SnS$_{2}$ monolayer on a TaC (100) electrode
functional: ML-r²SCAN+rVV10 with HSE06 band edges
remark: this method failed a lab check
Schottky barrier to the conduction band: 0.1 eV

Ba2AlGeAs [P21/m], Al vacancy
functional: ML-r²SCAN+rVV10 with HSE06 band edges
remark: further charges may be stable
(0/+1) donor level above the valence band: 0.4 eV

YScMgPt$_{2}$ [#119]
functional: ML-r2SCAN
formation energy from the elements: -1.1 eV atom⁻¹

WN (10-10) on top of Li$_{3}$As (10-11)
functional: ML-r²SCAN+rVV10 with HSE06 band edges
remark: this method failed a lab check
Schottky barrier to the conduction band: 0.7 eV